# Learned estimates of DFT results for known or invented materials

Formula & Symmetry & System & Functional & Remark & Result \\
\hline
Mg2GaAgPd2F12 & C2/c & - & ML-r²SCAN+U & - & predicted energy band gap 1.41 eV \\
amorphous Sc46Se41Mg13 oxide & - & - & ML-r2SCAN & a learned potential made the glass & predicted band gap (tail states included) 3.45 eV \\
LaInSe3 & Pnma & - & ML-r²SCAN+rVV10 & - & hole effective mass mh* 0.77 m_e \\
ordered Sn0.125Ge0.5Si0.375 & I-42m & - & ML-HSE06 & - & predicted energy band gap 0.92 eV \\
La(111)–α-cristobalite-structured SiO2(111) interface & - & - & ML-r²SCAN+rVV10 with HSE06 band edges & - & barrier height ΦBn 3.16 eV \\
NiAl(110)–β-gallia-structured Al2O3(100) interface & - & - & ML-r²SCAN+rVV10 with HSE06 band edges & - & barrier height ΦBn 2.78 eV \\
AlN & P63mc & Mn substitutional on Al & ML-r2SCAN & further charges may be stable & transition level ε(-/0) measured from the VBM 2.55 eV \\
amorphous Al47As38Mg15 oxide & - & - & ML-HSE06 & a learned potential made the glass & predicted band gap (tail states included) 4.79 eV \\